tetragonal Ag₃CuCl₄ (No. 121)
functional: ML-r2SCAN+rVV10
bulk elastic modulus: 45.9 GPa

Ra3MgNb2O9 (P-3m1), at 300 K
functional: ML-r2SCAN
lattice thermal conductivity κ_pure of isotopically pure material: 4.9 W/(m K)

orthorhombic MoIrPt₇ (No. 42)
functional: ML-r2SCAN
ρ(300 K): 30.6 μΩ cm

Ca2GaSnAs (C2/c)
functional: ML-r2SCAN+rVV10
elastic shear modulus: 22.7 GPa

amorphous TiO₂-HfO₂ (31 mol% HfO₂, balance TiO₂)
functional: ML-r2SCAN with HSE06's shift
remark: a learned potential made the glass; this method failed a lab check
estimated Tauc band gap: 4.11 eV

orthorhombic Mn₂RhAl₂B₂ (No. 65), (111) surface
functional: ML-r2SCAN
vacuum work function: 4.71 eV

cubic In₃Sb₅O₁₂ (No. 217), migration of the antimony vacancy, ion charge: 3, path: the easiest
functional: ML-r2SCAN on a learned potential's paths
diffusion energy barrier: 1.64 eV

tetragonal RbZr₆BiO₆ (No. 115)
functional: ML-r2SCAN
bulk elastic modulus: 103 GPa

Ni₃B/6H-SiC(0001̄) stack
functional: ML-r2SCAN with HSE06 band edges
remark: this method failed a lab check
n-type Schottky barrier height: 1.07 eV

amorphous Si₀.₈Ti₀.₁₂B₀.₀₈O₀.₈₆N₀.₇₃
functional: ML-r2SCAN with HSE06's shift
remark: a learned potential made the glass; this method failed a lab check
estimated Tauc band gap: 3.58 eV

monoclinic silver titanyl phosphate (No. 15)
functional: ML-r2SCAN
electron effective mass: 2.36 m_e

rhombohedral MgZr₂SnSe₆ (No. 146)
functional: ML-r2SCAN
optical dielectric constant calculated with r2SCAN: 12.0

NaN3H (P1)
functional: ML-r2SCAN
optical dielectric constant calculated with r2SCAN: 2.38

Ca3Ir2O7 (I4/mmm)
functional: ML-r2SCAN
estimated electronic band gap: 0.00 eV

monoclinic Cu₇As₄₅ (No. 12), (201̄) surface
functional: ML-RPBE
RPBE adsorption energy of O: 1.04 eV

P21/c SrNb2O6(010) on Cmce LaOS(111)
functional: ML-r2SCAN+rVV10
remark: this method failed a lab check
W_sep: 1.02 J/m2